Estimated by a model fitted to DFT

{"compound": "α-Al2O3", "system": "nearest-neighbour configuration of a single C atom replacing O and Cd occupying one Al site", "method": "ML-predicted HSE06", "remark": "shallow levels aren't counted", "+5/+3 thermodynamic level (from VBM) [eV]": 1.31}
{"compound": "4H-SiC", "system": "interstitial Li next to interstitial Mn", "method": "ML-predicted HSE06", "remark": "shallow levels aren't counted", "location of ε(0/-1) above the valence band edge [eV]": 3.14}
{"compound": "alpha-quartz GeO2", "space_group": "P3121", "system": "Cl_O substitution beside Al substituting for Ge", "method": "ML-predicted HSE06", "remark": "shallow levels aren't counted", "(+2/+1) level measured from the valence band maximum [eV]": 0.09}
{"compound": "HfZrO4", "space_group": "Pc", "system": "Y on Hf's site next to interstitial N, an ordered alloy", "method": "estimated HSE06", "remark": "shallow levels aren't counted", "energy of the 0/-2 transition above the valence band top [eV]": 2.74}
{"compound": "w-AlN", "system": "Mo_Al substitutional defect immediately neighbouring an extra H atom between lattice sites", "method": "ML-predicted HSE06", "remark": "shallow levels aren't counted", "(0/-1) level measured from the valence band maximum [eV]": 4.15}
{"compound": "diamond (C)", "system": "first-neighbour pair formed by the Ga_C substitutional defect and a single Be atom replacing C", "method": "surrogate HSE06", "remark": "shallow levels aren't counted", "ε(+1/0) − E_V [eV]": 0.38}
{"compound": "rutile SnO2", "system": "F_i interstitial beside S on the O site", "method": "surrogate HSE06", "remark": "shallow levels aren't counted", "transition level above valence band (+5/+3) [eV]": 0.91}
{"compound": "wurtzite ZnO", "system": "sulfur at an oxygen site beside germanium at a zinc site", "method": "ML-HSE06", "remark": "shallow levels aren't counted", "energy of the +1/0 transition above the valence band top [eV]": 2.37}
{"compound": "monoclinic ZrO2", "system": "Cl on O's site next to interstitial C", "method": "ML-HSE06", "remark": "shallow levels aren't counted", "energy of the -2/-3 transition above the valence band top [eV]": 5.18}
{"compound": "zinc-blende GaAs", "system": "single Ge atom replacing Ga immediately neighbouring an extra As atom between lattice sites", "method": "ML-estimated HSE06", "remark": "shallow levels aren't counted", "+2/+1 ionization level above the VBM [eV]": 0.33}
{"compound": "2H-WSe2", "system": "first-neighbour pair formed by Nb substituting for W and C substituting for Se", "method": "surrogate HSE06", "remark": "shallow levels aren't counted", "ε(-1/-2) − E_V [eV]": 1.09}
{"compound": "fluorite CaF2", "system": "Zn_Ca substitution next to a Co interstitial", "method": "ML-HSE06", "remark": "shallow levels aren't counted", "position of the -1/-2 level above the VBM [eV]": 8.46}